Estimates, from a fitted model

The ML-estimated longitudinal sound velocity of F₂ (P6₃/mmc) is close to 2.51 mm/μs.